Output of a DFT surrogate for real and hypothetical materials.

Crystal, Symmetry, Case, Functional, Defect formation enthalpy ΔHf [eV]
SnSbO3F, P21/c, "neutral O vacancy, O-rich", ML-r2SCAN+rVV10, 3.72
Sc2OsRh2Au4, Pmm2, "neutral Sc vacancy, Sc-rich", ML-r2SCAN+rVV10, 4.26
AuCu2Pb2Sc2B, P-4m2, "V(Sc)^{0}, Sc-rich regime", ML-r²SCAN, 2.45
Ir2Co, P-62m, "V(Co)^{0}, Co-rich regime", ML-r²SCAN, 1.50
Zn13Eu, Fm-3c, "V(Zn)^{0}, Zn-rich regime", ML-r²SCAN, 0.71
Ru2Y5, C2/c, "V(Ru)^{0}, Ru-rich regime", ML-r²SCAN, 1.59
Zn4Au5Mn, P4_2/nnm, "V(Au)^{0}, Au-rich regime", ML-r²SCAN, 0.55
Bi4GeSe7, P-3m1, "neutral Bi vacancy, Bi-rich", ML-r2SCAN+rVV10, 2.21